Within ML-r²SCAN+rVV10 with HSE06 band edges, the Pd (100)/Ba2HfS4 (001) interface (remark: this method failed a lab check) is found to have an electron barrier of -0.36 eV. the MnAl (001)/B4C (010) interface was studied in ML-r²SCAN+rVV10 with HSE06 band edges (remark: this method failed a lab check), where its electron barrier equals 2.20 eV. Within ML-r²SCAN+rVV10 with HSE06 band edges, the PtSi (100)/BiCuS2 (001) interface (remark: this method failed a lab check) is found to have an electron barrier of 0.10 eV. Within ML-r²SCAN+rVV10 with HSE06 band edges, the NdSe (100)/tetragonal PbTiO3 (100) interface (remark: this method failed a lab check; 4f levels left out) is found to have an electron barrier of 0.09 eV. Within ML-r²SCAN+rVV10 with HSE06 band edges, I4/mmm MoSi2(001) on Fm-3m BaF2(111) (remark: this method failed a lab check) is found to have an electron barrier of 2.64 eV. Within ML-r²SCAN+rVV10 with HSE06 band edges, Cmcm ZrSi(111) on I222 Ag2BaSnSe4(010) (remark: this method failed a lab check) is found to have an electron barrier of 0.70 eV. Within ML-r²SCAN+rVV10 with HSE06 band edges, the tetragonal YSi2 (001)/SiC2N4 (100) interface, lattice match 2 (remark: this method failed a lab check) is found to have an electron barrier of 2.92 eV. the BaMoO3 (110)/Li3Sb (100) interface, lattice match 4 was studied in ML-r²SCAN+rVV10 with HSE06 band edges (remark: this method failed a lab check), where its electron barrier equals 1.08 eV. P-3m1 TiSe2(0001) on I-42d ZnSnAs2(110) was studied in ML-r²SCAN+rVV10 with HSE06 band edges (remark: this method failed a lab check), where its electron barrier equals 0.52 eV. Within ML-r²SCAN+rVV10 with HSE06 band edges, Fm-3m Cu(100) on P-3m1 CaO2H2(0001) (remark: this method failed a lab check) is found to have an electron barrier of 3.56 eV. the Ag3Sn (001)/Bi2GeTe4 (0001) interface was studied in ML-r²SCAN+rVV10 with HSE06 band edges (remark: this method failed a lab check), where its electron barrier equals -0.51 eV. the Na (100)/MoSe2 (0001) interface was studied in ML-r²SCAN+rVV10 with HSE06 band edges (remark: this method failed a lab check), where its electron barrier equals 0.39 eV. the Nb3S4 (10-10)/PtS (101) interface was studied in ML-r²SCAN+rVV10 with HSE06 band edges (remark: this method failed a lab check), where its electron barrier equals 0.76 eV. the TbHg (110)/YCuS2 (100) interface was studied in ML-r²SCAN+rVV10 with HSE06 band edges (remark: this method failed a lab check; 4f levels left out), where its electron barrier equals 0.50 eV. the LaTe (100)/CaO (100) interface, lattice match 2 was studied in ML-r²SCAN+rVV10 with HSE06 band edges (remark: this method failed a lab check), where its electron barrier equals 1.50 eV. Within ML-r²SCAN+rVV10 with HSE06 band edges, the TiSi2 (010) [Cmcm]/PbTe (100) interface (remark: this method failed a lab check) is found to have an electron barrier of -0.38 eV. the MgPd (110)/4H SiC (10-10) interface was studied in ML-r²SCAN+rVV10 with HSE06 band edges (remark: this method failed a lab check), where its electron barrier equals 1.87 eV. the HoTe (100)/BeAl2O4 (100) interface was studied in ML-r²SCAN+rVV10 with HSE06 band edges (remark: this method failed a lab check; 4f levels left out), where its electron barrier equals 4.05 eV. Within ML-r²SCAN+rVV10 with HSE06 band edges, Pmmn Cu3Sn(001) on R-3m KLuS2(10-14) (remark: this method failed a lab check) is found to have an electron barrier of 1.31 eV. Within ML-r²SCAN+rVV10 with HSE06 band edges, the PdTe2 (0001)/tetragonal La2O2S (103) interface (remark: this method failed a lab check) is found to have an electron barrier of 2.83 eV. the Nb5Si3 (100)/Bi2TeO5 (100) interface was studied in ML-r²SCAN+rVV10 with HSE06 band edges (remark: this method failed a lab check), where its electron barrier equals 1.07 eV. the Ir (110)/KLaO2 (10-14) interface was studied in ML-r²SCAN+rVV10 with HSE06 band edges (remark: this method failed a lab check), where its electron barrier equals 2.21 eV. Within ML-r²SCAN+rVV10 with HSE06 band edges, P63/mmc PtSb(10-11) on Fm-3m NaCl(100) (remark: this method failed a lab check) is found to have an electron barrier of 3.07 eV. Within ML-r²SCAN+rVV10 with HSE06 band edges, the V (100)/TlBiS2 (10-14) interface (remark: this method failed a lab check) is found to have an electron barrier of -0.25 eV.